Estimates from a network trained on simulations for materials that may not exist.

ML-r2SCAN+rVV10, without spin-orbit coupling, over all directions run on KHo3VH3O6 in I-4m2 finished: electron effective mass m* = 4 m0
ML-DFT-r2SCAN run on Ta5Al3V18Ga2C12 in Amm2 finished: shear elastic modulus = 137 GPa
ML-r2SCAN+rVV10 run on glassy Ge₀.₁₃As₀.₃₁Te₀.₄₇S₀.₀₉ (remark: a learned potential made the glass) finished: mass density = 5.0 g cm⁻³
ML-r2SCAN with HSE06 band edges run on tetragonal SnCdAg₂S₄ in I4̄, lithium at the cadmium position (remark: further charges may be stable) finished: (−/0) acceptor level above the valence band = 0.1 eV
ML-r2SCAN+D4 run on orthorhombic SCl₂ (103) in P2₁2₁2₁ finished: specific surface energy = 0.1 J m⁻²
ML-r2SCAN+rVV10 run on glassy SiMgOxNy (Si:Mg = 81:19, O:N = 84:16) (remark: a learned potential made the glass) finished: mass density = 2.5 g cm⁻³
ML-DFT-r2SCAN run on Os₃Ni/a-Al₂O₃ stack (remark: a learned potential made the glass; this method failed a lab check) finished: effective workfunction Φ_eff = 4.6 eV
ML-DFT-r2SCAN run on orthorhombic Sn₅Co₄ in Fmmm finished: predicted band-gap energy = 0.0 eV
ML-DFT-r2SCAN run on Ag₃Ta/a-HfO₂ stack (remark: a learned potential made the glass; this method failed a lab check) finished: effective workfunction Φ_eff = 3.9 eV
ML-DFT-r2SCAN run on glassy Al₀.₃₄Zr₀.₃₄La₀.₃₂O₁.₆₇ (remark: a learned potential made the glass) finished: low-frequency dielectric constant = 19
ML-DFT-r2SCAN run on orthorhombic V₃Pd₄Y₂ (130) in Cmce finished: workfunction = 3.7 eV
ML-r2SCAN+rVV10 run on triclinic LiSi₂F₁₂ in P1̄ finished: shear elastic modulus = 14 GPa
ML-HSE06 with spin-orbit coupling run on monoclinic Bi₂Sr₂O₂Te₃ in C2/m finished: predicted band-gap energy = 1.0 eV
ML-r2SCAN+rVV10 run on triclinic AlKSb₄ in P1, temperature: 300 finished: direction-averaged phonon thermal conductivity of the isotopically pure crystal at 300 K from the Boltzmann transport equation with r2SCAN = 1.0 W/m·K
ML-DFT-r2SCAN run on tetragonal SnB₂Te in I4̄2d finished: electronic part of the relative permittivity at the r²SCAN level = 13
ML-r2SCAN+rVV10 run on monoclinic Ac₂SrS₄ in P2₁ finished: electron effective mass m* = 0.6 m0
ML-r2SCAN+rVV10 run on monoclinic Hg₇TeSe (101̄) in Cm finished: workfunction = 4.5 eV
ML-DFT-r2SCAN run on a-SiO₂/a-HfO₂ heterostructure with a ternary oxide interlayer of 50 cation% Nd and 50 cation% Ti at a cation sheet density of 3.6×10¹⁴ cm⁻² (remark: a learned potential made the glass; this method failed a lab check; the HfO2 is largely crystalline) finished: Vth change = -0.30 V
ML-DFT-HSE06 run on monoclinic WCu₃Bi₄O₁₂ in P2₁/m finished: predicted band-gap energy = 2.9 eV
ML-r2SCAN+rVV10 with HSE06 band edges run on SiO₂(101) [I4̄2d]/Y₂SiO₅(101̄) heterostructure finished: valence band step from Y₂SiO₅ to SiO₂ = -1.2 eV
ML-HSE06 on a learned potential's paths run on hexagonal Ta₄SrO₁₁ in P6₃22, vacancy-mediated oxygen self-diffusion, ion charge: -2, path: the easiest finished: migration barrier = 0.5 eV
ML-r2SCAN+rVV10 run on film of SrF₂(111) on CuBSe₂(101), lattice match 2 (remark: this method failed a lab check) finished: W_sep = 0.4 J m⁻²
ML-r2SCAN+rVV10 run on Ce(001) on LaAlO3(10−14) (rhombohedral perovskite structure) (remark: this method failed a lab check) finished: W_sep = 1.7 J m⁻²
ML-r2SCAN+U+rVV10 run on triclinic Ta₂Cu₃O₈ in P1̄ finished: shear elastic modulus = 56 GPa